Learned estimates of DFT results for known or invented materials (not first-principles results)

Compound, Functional, Remark, Mass density [g/cc]
melt-quenched amorphous Ge₄₂Te₈S₅₀ (at.%), ML-r2SCAN+rVV10, a learned potential made the glass, 3.60